Machine-learning estimates, not calculations

Task: estimate the ML-predicted r²SCAN+rVV10 result for Pnnm CrB4(101) on Pm-3m ZrIr3(100).
Answer: work of separation per unit area 5.09 J/m2

Q: What does ML-predicted r²SCAN+rVV10 give for Pmmn Ag3Sn(001) on Ibam SiSe2(100) (remark: this method failed a lab check: work of separation)?
A: The work of separation per unit area is 0.25 J/m2.

Q: What does ML-predicted r²SCAN+rVV10 give for Pnnm OsSb2(101) on Pnnm CaBr2(010)?
A: The work of separation per unit area is 0.37 J/m2.

Q: What does ML-predicted r²SCAN+rVV10 give for I4/mmm Pt2Si(112) on Fm-3m Co2FeAl(100)?
A: The work of separation per unit area is 3.79 J/m2.

Task: estimate the ML-predicted r²SCAN+rVV10 result for the TiSi(110)/YCrO3(100) interface (remark: this method failed a lab check: work of separation).
Answer: work of separation per unit area 2.29 J/m2

Q: What does ML-predicted r²SCAN+rVV10 give for the Nb5Si3(100)/CaO(100) interface (remark: this method failed a lab check: work of separation)?
A: The work of separation per unit area is 1.39 J/m2.

Q: What does ML-predicted r²SCAN+rVV10 give for the Cu2ZnSiS4(010)/BaGeO3(001) interface?
A: The work of separation per unit area is 0.45 J/m2.

Q: What does ML-predicted r²SCAN+rVV10 give for the Ti2GaC(0001)/SmRh(111) interface?
A: The work of separation per unit area is 3.75 J/m2.

Task: estimate the ML-predicted r²SCAN+rVV10 result for Mg(0001) on a GeO2(0001) (quartz structure) substrate (remark: this method failed a lab check: a work of adhesion's change between two substrates).
Answer: interface separation energy 0.4 J/m2

Q: What does ML-predicted r²SCAN+rVV10 give for the HfS2(0001)/ZrSiO4(110) interface?
A: The work of separation per unit area is 0.21 J/m2.

Q: What does ML-predicted r²SCAN+rVV10 give for the MnPd(001)/CrB(111) interface?
A: The work of separation per unit area is 3.95 J/m2.

Task: estimate the ML-predicted r²SCAN+rVV10 result for Pm-3m VTc(111) on F-43m ZnTe(111)B (remark: this method failed a lab check: work of separation).
Answer: work of separation per unit area 2.5 J/m2

Q: What does ML-predicted r²SCAN+rVV10 give for the TiN(100)/TaN(10-10) (P-6m2) interface?
A: The work of separation per unit area is 3.39 J/m2.

Q: What does ML-predicted r²SCAN+rVV10 give for the SnO2(100)/Y6WO12(01-12) interface?
A: The work of separation per unit area is 1.34 J/m2.

Q: What does ML-predicted r²SCAN+rVV10 give for I41/amd YVO4(100) on Cmcm CaPtO3(010)?
A: The work of separation per unit area is 1.12 J/m2.

Task: estimate the ML-predicted r²SCAN+rVV10 result for the hexagonal NbN(10-10)/Ag3PS4(100) interface (remark: this method failed a lab check: work of separation).
Answer: work of separation per unit area 0.79 J/m2

Q: What does ML-predicted r²SCAN+rVV10 give for the Ti5Al2C3(0001)/V2O5(001) interface (remark: this method failed a lab check: work of separation)?
A: The work of separation per unit area is 4.98 J/m2.

Task: estimate the ML-predicted r²SCAN+rVV10 result for the V5Si3(101)/PrCd(111) interface.
Answer: work of separation per unit area 2.86 J/m2

Task: estimate the ML-predicted r²SCAN+rVV10 result for Al(111) on a Si2N2O(110) (sinoite type) substrate (remark: this method failed its lab check).
Answer: interface separation energy 1.68 J/m2

Task: estimate the ML-predicted r²SCAN+rVV10 result for the GaP(110)/MgSe2(110) interface.
Answer: work of separation per unit area 0.92 J/m2

Task: estimate the ML-predicted r²SCAN+rVV10 result for the Ru(0001)/Li2Se(110) interface (remark: this method failed a lab check: work of separation).
Answer: work of separation per unit area 1.36 J/m2

Task: estimate the ML-predicted r²SCAN+rVV10 result for the Hf3Si2(110)/Sn(100) interface.
Answer: work of separation per unit area 3.23 J/m2

Q: What does ML-predicted r²SCAN+rVV10 give for R-3c Al2O3(01-12) on Cmcm TlI(010)?
A: The work of separation per unit area is 0.53 J/m2.

Q: What does ML-predicted r²SCAN+rVV10 give for the V2B3(010)/BaF2(110) interface (remark: this method failed a lab check: work of separation)?
A: The work of separation per unit area is 0.91 J/m2.

Task: estimate the ML-predicted r²SCAN+rVV10 result for the YSe(100)/CuBr(110) interface (remark: this method failed a lab check: work of separation).
Answer: work of separation per unit area 0.46 J/m2

Task: estimate the ML-predicted r²SCAN+rVV10 result for the Sc2S3(001)/CeO2(110) interface.
Answer: work of separation per unit area 1.08 J/m2

Q: What does ML-predicted r²SCAN+rVV10 give for the YCo5(0001)/TiSi2(010) (Cmcm) interface?
A: The work of separation per unit area is 4.53 J/m2.

Q: What does ML-predicted r²SCAN+rVV10 give for the Al(100)/PbBr2(001) interface (remark: this method failed a lab check: work of separation)?
A: The work of separation per unit area is 0.38 J/m2.

Task: estimate the ML-predicted r²SCAN+rVV10 result for the Ti2AlN(0001)/YMg(111) interface.
Answer: work of separation per unit area 2.58 J/m2

Task: estimate the ML-predicted r²SCAN+rVV10 result for the BiTi8O7(010)/V3B4(001) interface.
Answer: work of separation per unit area 3.7 J/m2

Q: What does ML-predicted r²SCAN+rVV10 give for the Sb2Te3(0001)/hexagonal ZnS(0001)A interface?
A: The work of separation per unit area is 0.4 J/m2.

Task: estimate the ML-predicted r²SCAN+rVV10 result for the K(100)/NaMgF3(010) interface (remark: this method failed a lab check: work of separation).
Answer: work of separation per unit area 0.33 J/m2